Estimates for ideal, clean interfaces

Task: estimate the estimated r2SCAN+rVV10 result for a ScRh₃(100)/hexagonal NbN(10-11) junction.
Answer: work of separation per unit area 4.6 J m-2

Task: estimate the estimated r2SCAN+rVV10 result for a Pt₂Ge₃(100)/Nb₂AlC(0001) junction.
Answer: work of separation per unit area 4 J m-2